TiCr2/AlP(110) Schottky junction
functional: ML-r²SCAN
interface energy: 0.55 J/m²

LaC2/CdSe(000-1) Schottky junction
functional: ML-r²SCAN
interface energy: -1.35 J/m²

CaAu5/Ge(111) Schottky junction
functional: ML-r²SCAN
interface energy: 0.14 J/m²

ScGa/In2AsP(001) Schottky junction
functional: ML-r²SCAN
interface energy: -0.74 J/m²

V2B3/O-terminated diamond(110) Schottky junction
functional: ML-r²SCAN
interface energy: -1.45 J/m²

C49-TiSi2/AlN(000-1) Schottky junction
functional: ML-r²SCAN
interface energy: 2.11 J/m²

Ta5Si3 on In2AsP(110)
functional: ML-r²SCAN
interface energy: 1.27 J/m²

ScZn12 on diamond(110)
functional: ML-r²SCAN
interface energy: 3.80 J/m²

RhBi/ZnO(000-1) Schottky junction
functional: ML-r²SCAN
interface energy: 1.19 J/m²

Sb/AlSb(110) Schottky junction
functional: ML-r²SCAN
interface energy: 0.58 J/m²

ScSb/AlGaAs2(110) Schottky junction
functional: ML-r²SCAN
interface energy: 0.39 J/m²

MgRh/InP(110) Schottky junction
functional: ML-r²SCAN
interface energy: -0.17 J/m²